Estimated by a model fitted to DFT

Within surrogate r2SCAN+rVV10, B2 HoRh (100) covered by monoclinic TaSe3 (001) is found to have an interfacial work of separation of 2.6 J m-2.
Cmcm ScSi(111) on P42/mnm IrO2(110) was studied in surrogate r2SCAN+rVV10, where its interfacial work of separation equals 3.8 J m-2.
tetragonal BiOI (001) covered by tetragonal LaCuOSe (102) was studied in surrogate r2SCAN+rVV10, where its interfacial work of separation equals 0.5 J m-2.
α-B6O (10-11) covered by orthorhombic Nb2C (100) was studied in surrogate r2SCAN+rVV10 (remark: this method failed a lab check: work of separation), where its interfacial work of separation equals 3.6 J m-2.
Within surrogate r2SCAN+rVV10, a film of Sr (001) on C40-structured NbSi2 (0001) (remark: this method has passed no lab check, and failed one on pairs that react) is found to have an interfacial work of separation of 1.8 J m-2.
cubic KMgF3 (100) covered by C15 YRh2 (100) was studied in surrogate r2SCAN+rVV10 (remark: this method failed a lab check: work of separation), where its interfacial work of separation equals 0.9 J m-2.
Within surrogate r2SCAN+rVV10, TaN (10-10) [P-62m] covered by hexagonal Ti (0001) is found to have an interfacial work of separation of 6.5 J m-2.
Within surrogate r2SCAN+rVV10, cubic Na2Se (110) covered by SiO2 (001) [I-42d] is found to have an interfacial work of separation of 1.3 J m-2.